Estimated by a model fitted to DFT

Compound & Theory & Remark & Result \\
\hline
Pt(111)/Mo₂B(101) stack & ML-r²SCAN+rVV10 & this method has passed no lab check, and failed one on pairs that react & interfacial cleavage energy 4.94 J m-2 \\
Fd-3m MgCu2(111) on R-3c Al2O3(0001) & ML-r²SCAN+rVV10 & this method failed a lab check: work of separation & work of separation (WoS) 2.82 J m-2 \\
Sc₂Te₃(001)/Cu₃TaTe₄(110) & ML-r²SCAN+rVV10 & - & work of separation (WoS) 0.69 J m-2 \\
R3m NiS(02-21) on Fm-3m Co2MnSi(110) & ML-r²SCAN+rVV10 & - & work of separation (WoS) 2.51 J m-2 \\
Cmc21 Ag2GeS3(100) on Pmc21 AlInN2(010) [wurtzite (10-10)] & ML-r²SCAN+rVV10 & - & work of separation (WoS) 0.86 J m-2 \\
W(110) on TiAl-ended Ti3AlC(001) (antiperovskite structure) & ML-r²SCAN+rVV10 & this method has passed no lab check, and failed one on pairs that react & interfacial cleavage energy 4.16 J m-2 \\
Dy(0001)/SrTl(111) & ML-r²SCAN+rVV10 & - & work of separation (WoS) 1.73 J m-2 \\
Ta₂Ni(211)/hexagonal La(0001) & ML-r²SCAN+rVV10 & - & work of separation (WoS) 3.08 J m-2 \\
MoSi₂(101)/Hf₂Si(101) & ML-r²SCAN+rVV10 & - & work of separation (WoS) 3.85 J m-2 \\
NaCl(100)/Na₂S(110) & ML-r²SCAN+rVV10 & - & work of separation (WoS) 0.3 J m-2 \\
AuSn₄(110)/TiB₂(10-12) & ML-r²SCAN+rVV10 & - & work of separation (WoS) 2.48 J m-2 \\
P42/mnm MgTa2O6(100) on Imm2 SrSi6N8(100) & ML-r²SCAN+rVV10 & - & work of separation (WoS) 3.17 J m-2 \\